Machine-learning estimates, not calculations

| Formula | Method | Remark | Work of separation W_sep [J m-2] |
|---|---|---|---|
| cubic VH2 (111) deposited on face-centered cubic Al (110) | surrogate r2SCAN+rVV10 | - | 1.52 |
| hexagonal Zr5Si3 (0001) deposited on cubic GaAs (111)B | surrogate r2SCAN+rVV10 | this method failed a lab check: work of separation | 2.81 |
| P63/mmc Co(10-10) on R-3 MgPdF6(01-12) | surrogate r2SCAN+rVV10 | this method failed a lab check: work of separation | 1.84 |
| I41md NbAs(101) on Fm-3m TaN(100) | surrogate r2SCAN+rVV10 | - | 2.34 |
| orthorhombic IrGe (011) deposited on orthorhombic HfSi (001) | surrogate r2SCAN+rVV10 | - | 2.72 |
| orthorhombic CdP2 (100) deposited on orthorhombic Gd3NbO7 (010) | surrogate r2SCAN+rVV10 | - | 0.58 |
| cubic PdCu3 (111) deposited on hexagonal Hf2S (0001) | surrogate r2SCAN+rVV10 | - | 4.18 |
| tetragonal ZrSiS (001) deposited on rhombohedral AlF3 (01-12) | surrogate r2SCAN+rVV10 | this method failed a lab check: work of separation | 0.45 |
| orthorhombic Bi2SiO5 (110) deposited on tetragonal SrHCl (001) | surrogate r2SCAN+rVV10 | - | 0.25 |
| Fm-3m HfC(100) on P-3m1 Ho2O2Se(01-11) | surrogate r2SCAN+rVV10 | this method failed a lab check: work of separation | 1.05 |
| I4/mmm Pt2Si(101) on R-3c Al2O3(01-12) | surrogate r2SCAN+rVV10 | this method failed a lab check: work of separation | 1.15 |
| P42/mnm MoO2(100) on F-43m ThNiSn(110) | surrogate r2SCAN+rVV10 | this method failed a lab check: work of separation | 1.8 |